BiAgS2 (space group No. 166) by ML-r2SCAN meta-GGA -> electronic polarizability volume 18.1 Å³ per formula unit
GdAlSb2Mo4O18 (space group No. 15) by ML-r2SCAN meta-GGA -> electronic polarizability volume 40.4 Å³ per formula unit